triclinic Bi2YO4Br (P-1, triclinic) was studied in ML-r2SCAN, where its me* equals 0.4 m₀. Within ML-r²SCAN+rVV10, tetragonal BeMgGe2As4 (I-4, tetragonal) is found to have a me* of 0.3 m₀. Within ML-HSE06 with spin-orbit coupling where it matters, orthorhombic KCsSeS (Imm2, orthorhombic) is found to have a me* of 0.5 m₀. pyroxene MnNaGe2O6 was studied in ML-r2SCAN, where its me* equals 2.4 m₀. Within ML-r²SCAN+rVV10, SrSc2O4 (Cmcm) is found to have a me* of 0.8 m₀. Within ML-r²SCAN+U+rVV10, TlSnBiCl6 (F222) is found to have a me* of 0.9 m₀. Within ML-r²SCAN+rVV10, monoclinic N5H6O3 (P2_1/c, monoclinic) is found to have a me* of 10 m₀. Within ML-r²SCAN+rVV10, triclinic HgGaInGeTe2 (P-1, triclinic) is found to have a me* of 0.11 m₀.